Surrogate-model predictions

Formula & Method & Remark & Work of separation [J/m^2] \\
\hline
Nb$_{3}$Sn(110) deposited on CaMoO$_{4}$(001) & ML-estimated r2SCAN+rVV10 & this method failed a lab check: work of separation & 2.33 \\
P4/mmm FePt(101) on P4/nmm Ta2Se(001) & ML-estimated r2SCAN+rVV10 & - & 1.18 \\
hexagonal YSi$_{2}$(10$\bar{1}$0) deposited on TlCl(100) & ML-estimated r2SCAN+rVV10 & this method failed a lab check: work of separation & 0.28 \\
Hf(10$\bar{1}$1) deposited on MgAl$_{2}$O$_{4}$(110) & ML-estimated r2SCAN+rVV10 & this method failed a lab check: work of separation & 2.24 \\
film of Ru(0001) on BaO(110) (rock salt type) & ML-estimated r2SCAN+rVV10 & this method failed a lab check: a work of adhesion's change between two substrates & 1.25 \\
YH$_{2}$(111) deposited on Hf(0001) & ML-estimated r2SCAN+rVV10 & - & 2.22 \\
MoB$_{2}$(10$\bar{1}$4) deposited on LaRu$_{2}$(100) & ML-estimated r2SCAN+rVV10 & - & 3.62 \\
I4/mcm W2B(001) on Pm-3m YZn(100) & ML-estimated r2SCAN+rVV10 & - & 4.07 \\
Pt$_{3}$Ge(101) deposited on Be(10$\bar{1}$1) & ML-estimated r2SCAN+rVV10 & - & 3.88 \\
Pm-3m TmAu(100) on P63/mmc NiSb(10-10) & ML-estimated r2SCAN+rVV10 & - & 2.44 \\
Ni$_{3}$B(011) deposited on Ni$_{3}$Sn$_{4}$(100) & ML-estimated r2SCAN+rVV10 & - & 4.12 \\
PdCoO$_{2}$(01$\bar{1}$2) deposited on Na(111) & ML-estimated r2SCAN+rVV10 & - & 1.59 \\
DyH$_{2}$(111) deposited on YSi(010) & ML-estimated r2SCAN+rVV10 & - & 1.37 \\
Pnma SrH2(100) on Pnma Sb2S3(100) & ML-estimated r2SCAN+rVV10 & - & 0.45 \\
TlAlF$_{4}$(001) deposited on Ca$_{3}$VN$_{3}$(100) & ML-estimated r2SCAN+rVV10 & - & 0.78 \\
Fe$_{2}$B(101) deposited on tetragonal GeO$_{2}$(110) & ML-estimated r2SCAN+rVV10 & this method failed a lab check: work of separation & 1.28 \\
HfPdSn(100) deposited on Xe(100) & ML-estimated r2SCAN+rVV10 & - & 0.33 \\
Fm-3m Co(100) on Fm-3m GeTe(111) & ML-estimated r2SCAN+rVV10 & this method failed a lab check: work of separation & 2.18 \\
Mo$_{3}$Te$_{4}$(10$\bar{1}$1) deposited on V$_{3}$Sb(100) & ML-estimated r2SCAN+rVV10 & - & 2.23 \\
Co$_{2}$B(101) deposited on Ag(100) & ML-estimated r2SCAN+rVV10 & - & 2.64 \\
Pnma YF3(101) on R-3m Bi2Te3(0001) & ML-estimated r2SCAN+rVV10 & - & 0.22 \\
I4/mmm WSi2(001) on Cmcm CaPtO3(001) & ML-estimated r2SCAN+rVV10 & this method failed a lab check: work of separation & 2.01 \\
YB$_{12}$(110) deposited on Cs(110) & ML-estimated r2SCAN+rVV10 & - & 1.15 \\
P-3m1 TiTe2(0001) on P-4m2 HgCdTe2(100) [zincblende (110)] & ML-estimated r2SCAN+rVV10 & this method failed a lab check: work of separation & 0.22 \\